Estimates, from a fitted model

Columns: ML-estimated Poissons ratio; ML-estimated highest Raman-active frequency [cm^-1]; ML-estimated volume per atom [Å³/atom]
Ru$_{3}$C is 0.32, 545, 11.66
BaFe$_{2}$As$_{0.96}$P$_{1.04}$ is 0.23, 364, 19.19
SrGd$_{3}$CrFe$_{2}$O$_{10}$ is 0.29, 709, 12.15
Ima2 BaNa$_{2}$Ge$_{4}$ is 0.25, 285, 27.4
SrV$_{3}$SiGe$_{2}$ is 0.21, 409, 17.67
Cu3La2Si3O12 is 0.32, 998, 12.21
TaN$_{2}$ is 0.25, 825, 9.78
B$_{0.01}$V$_{0.99}$O$_{1.01}$ is 0.27, 491, 9.35